According to ML-HSE06, a-Si₄₂Sb₁₉Te₃₉ (remark: a learned potential made the glass) has an estimated Eg (without band tails) of 1.47 eV.

According to ML-r2SCAN, Ca2ZnAs2 (space group Ibam) has an incompressibility of 54 GPa.

According to ML-r2SCAN, CuZn₇In₈F₄₀ (space group P1̄) has a shear modulus G of 33.7 GPa.

According to ML-r2SCAN, the (100) surface of HfAs (space group Fm-3m) has a ΔE_CO* (r2SCAN) of -0.99 eV.

At the ML-r²SCAN+rVV10 level, amorphous 66ZrO₂-23SrO-11SiO₂ (mol%) (remark: a learned potential made the glass) shows a dens. of 4.85 g cm⁻³.

At the ML-r²SCAN+rVV10 level, bilayer Co(OH)2 (remark: this method failed a lab check) shows a work of separation W_sep of 0.621 J/m².

At the ML-r2SCAN level, La₂PaPd₂ (space group C2/c) shows a room-temperature resistivity of 173 μΩ·cm.

At the ML-r2SCAN level, TiRhIr₂ (space group P4/mmm) shows a shear modulus G of 174 GPa.

According to ML-HSE06, Y₂Be₂SiO₇ (space group P2₁) has an enthalpy of formation of -3.29 eV atom⁻¹.

At the ML-r²SCAN with HSE06 band edges level, La on Ca's site in CaSe (space group Fm-3m) (remark: further charges may be stable) shows an E(+1/0) - E_VBM of 2.95 eV.

At the ML-r2SCAN level, the a-ZrO₂/Re₃Lu interface, with 7 interfacial O atoms per nm² (remark: a learned potential made the glass) shows a work of separation with slabs frozen at the interface geometry of 3.85 J/m².

At the ML-r2SCAN level, AuSn4 (space group Ccce) shows an enthalpy of formation of 0.02 eV atom⁻¹.